Approximate values from a learned model (not calculations)

When Al11CrTi20 (space group P4/mmm, no. 123) is calculated with ML-r²SCAN, the width of the hyperbolic frequency range is 0.000 eV.

When Rh5Ti (space group Cmmm, no. 65) is calculated with ML-r²SCAN, the real part of the dielectric function at 633 nm is -19.3.